## Sr₄Rh₇Sn₆ (space group C2/c, no. 15)
ML-r2SCAN results
interband ε2 (0.5 eV): 67

## La₂Ni₃Zn (space group Fmmm, no. 69)
ML-r2SCAN results
interband ε2 (0.5 eV): 69

## V₂Si₂Ge (space group R3̄m, no. 166)
ML-r2SCAN results
interband ε2 (0.5 eV): 41.9

## BaIrSn₃ (space group I4mm, no. 107)
ML-r2SCAN results
interband ε2 (0.5 eV): 39.5

## U₈Ge₃Se₃N (space group R3̄m, no. 166)
ML-r2SCAN+rVV10 results
interband ε2 (0.5 eV): 46

## La2Ir4SbGe3 (space group Fmm2)
ML-r2SCAN results
interband ε2 (0.5 eV): 38.3

## Ta7Nb24Co8W (space group P-1)
ML-r2SCAN results
interband ε2 (0.5 eV): 131

## CaMg4In5 (space group P4/mmm)
ML-r2SCAN results
interband ε2 (0.5 eV): 111

## Sr12Mg36CoCu7 (space group P1)
ML-r2SCAN results
interband ε2 (0.5 eV): 129

## YZr2PtCu2Co3 (space group Amm2)
ML-r2SCAN results
interband ε2 (0.5 eV): 62

## Y4Rh7Sn6 (space group Im-3m)
ML-r2SCAN results
interband ε2 (0.5 eV): 40.3

## Ca2NiZn3Ga4 (space group P-4m2)
ML-r2SCAN results
interband ε2 (0.5 eV): 72

## Sc₃CuO (space group R3̄c, no. 167)
ML-r2SCAN+rVV10 results
interband ε2 (0.5 eV): 33.8

## Sc₄BTeO₂ (space group I4̄m2, no. 119)
ML-r2SCAN results
interband ε2 (0.5 eV): 15.3

## YbCa₂Pd₉ (space group P6₃/mmc, no. 194)
ML-r2SCAN results
interband ε2 (0.5 eV): 79

## Y₃FeCo₃B₂Pd₇ (space group R3, no. 146)
ML-r2SCAN results
interband ε2 (0.5 eV): 59